formula  symmetry  method  remark  highest Γ-point phonon frequency [cm⁻¹]
RhCu2Co3MnMg  P4mm, no. 99  ML-r²SCAN  without LO-TO splitting  307